Surrogate-model predictions

compound & symmetry & case & method & binding energy of the complex ((Cu(i)-K(i))^•••• formed from Cu(i)^••• + K(i)^•, > 0 is attractive) [eV] \\
\hline
monoclinic HfO2 & P21/c & interstitial Cu next to interstitial K & ML-estimated HSE06 & -0.42 \\